Output of a DFT surrogate for possibly hypothetical materials (not simulated directly).

## Sc5PuN6 (space group C2/m, no. 12)
ML-r2SCAN results
heat of formation: -2.0 eV per atom

## GaAs0.375Sb0.625/Al0.3125Ga0.6875As on GaAs(001)
ML-HSE06 + SOC results
remark: this method failed a lab check
band offset VBM(first layer) − VBM(second layer): 1.0 eV

## Sn5Mo3 (space group P63/mcm, no. 193)
ML-r²SCAN+rVV10 results
modulus of rigidity (G): 57 GPa

## TiSe2/1L ZrS2
ML-r²SCAN+rVV10 with HSE06 band edges results
remark: this method failed a lab check
n-SBH: 0.5 eV